Estimates for ideal, clean interfaces

I4/mcm Ni2B(211) on Fm-3m MgS(100) | ML-r2SCAN+rVV10 (remark: this method failed a lab check: work of separation) | W_sep: 1.21 J/m²
In(101) on HfSi2(101) (C49 structure) | ML-r2SCAN+rVV10 (remark: this method has passed no lab check, and failed one on pairs that react) | W_sep: 1.47 J/m²
orthorhombic Cu3Ge(100) deposited on tetragonal MnO2(110) | ML-r2SCAN+rVV10 (remark: this method failed a lab check: work of separation) | W_sep: 1.57 J/m²
cubic CdSe(100) deposited on orthorhombic Na3AgO2(110) | ML-r2SCAN+rVV10 | W_sep: 1.05 J/m²
hexagonal WC(10-10) deposited on rhombohedral Bi4Te3(10-11) | ML-r2SCAN+rVV10 (remark: this method failed a lab check: work of separation) | W_sep: 1.35 J/m²
hexagonal ZrTe(10-10) deposited on cubic BaSe(100) | ML-r2SCAN+rVV10 (remark: this method failed a lab check: work of separation) | W_sep: 0.33 J/m²
RuAl(110) on Nb2O5(111) (B-type pentoxide structure) | ML-r2SCAN+rVV10 (remark: this method failed a lab check: a work of adhesion's change between two substrates) | W_sep: 1.45 J/m²
cubic TiPtGe(110) deposited on cubic GaAs(110) | ML-r2SCAN+rVV10 | W_sep: 2.45 J/m²